# ML estimates for known or invented materials (not first-principles results)

ML-r2SCAN run on La6YRh4 (No. 1) finished: bulk modulus B = 48.9 GPa
ML-r2SCAN run on NaCuAgF5 (P3m1) finished: shear modulus μ = 19.3 GPa
an ML model of a learned potential run on amorphous Al2O3-Ta2O5-SiO2 (molar ratio 48.3:24.1:27.6) finished: dens. = 4.33 g/cc
ML-r2SCAN run on Mg3ZnGa4Cu4F24 (No. 63) finished: shear modulus μ = 31.5 GPa